| Formula | Theory | Remark | EWF [eV] |
|---|---|---|---|
| Sc3Ni on amorphous Al2O3 | ML-r²SCAN | a learned potential made the glass; this method failed a lab check | 3.43 |
| crystalline HfAlC2/amorphous hafnium oxide | ML-r²SCAN | a learned potential made the glass; this method failed a lab check | 3.63 |
| crystalline Mo3ZrN4 on amorphous Al2O3 | ML-r²SCAN | a learned potential made the glass; this method failed a lab check | 3.43 |
| Co3Ru/amorphous hafnium oxide, interfacial oxygen 2 nm⁻² | ML-r²SCAN | a learned potential made the glass; this method failed a lab check | 4.65 |
| Ru3Sr/amorphous zirconia | ML-r²SCAN | a learned potential made the glass; this method failed a lab check | 3.56 |
| AlCd/amorphous alumina | ML-r²SCAN | a learned potential made the glass; this method failed a lab check | 3.67 |
| AlSi3/amorphous alumina | ML-r²SCAN | a learned potential made the glass; this method failed a lab check | 3.80 |
| crystalline Ti3MoC4 on amorphous Al2O3 | ML-r²SCAN | a learned potential made the glass; this method failed a lab check | 4.16 |
| Ru3Pt on amorphous HfO2 | ML-r²SCAN | a learned potential made the glass; this method failed a lab check | 4.57 |
| crystalline W3YN4/amorphous zirconia, interfacial oxygen 2 nm⁻² | ML-r²SCAN | a learned potential made the glass; this method failed a lab check | 3.77 |
| lutetium bismuthide/amorphous hafnium oxide | ML-r²SCAN | a learned potential made the glass; this method failed a lab check | 3.33 |
| largely disordered BeNb on amorphous HfO2 | ML-r²SCAN | a learned potential made the glass; this method failed a lab check | 3.69 |
| HfV/amorphous hafnium silicate, interfacial oxygen 7 nm⁻² | ML-r²SCAN | a learned potential made the glass; this method failed a lab check | 3.90 |
| AuPt on amorphous SiO2 | ML-r²SCAN | a learned potential made the glass; this method failed a lab check | 5.01 |
| largely disordered Ta3Ga/amorphous silica | ML-r²SCAN | a learned potential made the glass; this method failed a lab check | 4.03 |
| Os3Nb/amorphous zirconia, interfacial oxygen 7 nm⁻² | ML-r²SCAN | a learned potential made the glass; this method failed a lab check | 4.78 |
| crystalline V3AlN4/amorphous zirconia | ML-r²SCAN | a learned potential made the glass; this method failed a lab check | 3.71 |
| crystalline WPbN2/amorphous hafnium oxide, interfacial oxygen 7 nm⁻² | ML-r²SCAN | a learned potential made the glass; this method failed a lab check | 4.99 |
| WTa on amorphous Al2O3 | ML-r²SCAN | a learned potential made the glass; this method failed a lab check | 3.92 |
| largely disordered TaSr/amorphous hafnium oxide | ML-r²SCAN | a learned potential made the glass; this method failed a lab check | 3.29 |
| largely disordered Ru3W/amorphous alumina, interfacial oxygen 4.5 nm⁻² | ML-r²SCAN | a learned potential made the glass; this method failed a lab check | 4.97 |
| Re3Sr on amorphous ZrO2 | ML-r²SCAN | a learned potential made the glass; this method failed a lab check | 3.52 |
| AlZn/amorphous silica | ML-r²SCAN | a learned potential made the glass; this method failed a lab check | 4.00 |
| HfSc on amorphous ZrO2 | ML-r²SCAN | a learned potential made the glass; this method failed a lab check | 3.63 |